# A fitted model's guesses for possibly hypothetical materials (not first-principles results)

We ran ML-hybrid DFT (HSE06) on N on O's site in Sc6TeO12 (R-3) (remark: further charges may be stable) and found that its transition level above valence band (0/-1) is 2.08 eV.

When Fe on Ga's site in GaAl3N4 (P-43m) is calculated with ML-r2SCAN with HSE06 band edges (remark: further charges may be stable), the transition level above valence band (0/-1) is 3.71 eV.

We ran ML-hybrid DFT (HSE06) on Ba-site K in BaSe (barium selenide) (Fm-3m) (remark: further charges may be stable) and found that its transition level above valence band (0/-1) is 0.22 eV.

When a W-on-Hf antisite defect in HfW2O8 (hafnium tungstate) (P-31c) is calculated with ML-DD-RSH-CAM (remark: further charges may be stable), the transition level above valence band (0/-1) is 5.33 eV.

When Ge-site Al in GeS2O6 (P2_1/c) is calculated with ML-hybrid DFT (HSE06) (remark: further charges may be stable), the transition level above valence band (0/-1) is 1.42 eV.

When a missing Cu atom in MgCu2SiSe4 (Pmn2_1) is calculated with ML-DD-RSH-CAM (remark: further charges may be stable), the transition level above valence band (0/-1) is 0.13 eV.

We ran ML-hybrid DFT (HSE06) on Ba on B's site in Ba3Sr12NpBi6B6O36 (P-1) (remark: further charges may be stable) and found that its transition level above valence band (0/-1) is 0.79 eV.

When As-site C in calcium magnesium arsenide Ca2MgAs2 (Cmc2_1) is calculated with ML-r2SCAN+rVV10 with HSE06 band edges (remark: further charges may be stable), the transition level above valence band (0/-1) is 0.49 eV.

When a missing S atom in Cr4SiGe3S12 (R-3) is calculated with ML-DD-RSH-CAM (remark: further charges may be stable), the transition level above valence band (0/-1) is 1.70 eV.

We ran ML-hybrid DFT (HSE06) on C on Se's site in RbAgSe4 (P212121) (remark: further charges may be stable) and found that its transition level above valence band (0/-1) is 1.58 eV.

When Si on O's site in MgO2 (Pa-3) is calculated with ML-hybrid DFT (HSE06) (remark: further charges may be stable), the transition level above valence band (0/-1) is 4.21 eV.

When a missing Cl atom in francium cesium platinum chloride FrCsPtCl6 (Pmma) is calculated with ML-DD-RSH-CAM (remark: further charges may be stable), the transition level above valence band (0/-1) is 4.17 eV.